Rough figures, taken from calculations and perturbed at random

approximate HSE06 gives a nitrogen–silicon defect pair (N_O–Si_Hf) in monoclinic HfO2 (remark: the host may rearrange around N_O(+3)) a pairing energy ((N_O–Si_Hf)^••• from N_O^••• + Si_Hf^×, > 0 is attractive) of 2.79 eV.